# Estimates from a network trained on simulations for possibly hypothetical materials

crystal, symmetry, system, theory, remark, result
Mg4V2O9, P-3c1, interstitial Cu, "an ML model of the study of a defect (r2SCAN, against HSE06's band edges)", further charges may be stable, "defect's formation energy in mid-gap, under the growth that favours it 1.19 eV"
Sc6PtCu2, Immm, "neutral Cu vacancy, Cu-rich", ML-r²SCAN, -, defect formation energy 0.98 eV
a-HfPbOx (Hf:Pb = 89:11), -, -, ML-r2SCAN+rVV10, a learned potential made the glass, density 9.36 g/cm³
In0.375Ga0.625As/In0.375Al0.0625Ga0.5625As0.125P0.875 (substrate: GaAs(001)), -, -, ML-HSE06 with spin–orbit coupling, this method failed a lab check, hole barrier from the first layer into the second 0.56 eV